Sc8CoNiRu (Pma2) by ML-DFT-r2SCAN => phonon-limited resistivity at 300 K 164 μΩ cm
Sr4Pd9Rh3 (C2/m) by ML-DFT-PBEsol => phonon-limited resistivity at 300 K 58 μΩ cm
BaSr₂LaNi₆ (P2₁/m, monoclinic) by ML-DFT-r2SCAN => phonon-limited resistivity at 300 K 51 μΩ cm
Sc₄FeRh₃ (I4/mmm, tetragonal) by ML-DFT-r2SCAN => phonon-limited resistivity at 300 K 8.5 μΩ cm
HfLiGa (P-6m2) by ML-DFT-r2SCAN => phonon-limited resistivity at 300 K 30.4 μΩ cm
Ta₃Mo₂Rh (P4/mmm, tetragonal) by ML-DFT-r2SCAN => phonon-limited resistivity at 300 K 22.5 μΩ cm
Ca₃Tl₅CuSi₂ (I4/mmm, tetragonal) by ML-DFT-r2SCAN => phonon-limited resistivity at 300 K 41.7 μΩ cm
Sr2PtIrN2 (Pmmm) by ML-PBEsol + SOC => phonon-limited resistivity at 300 K 5.1 μΩ cm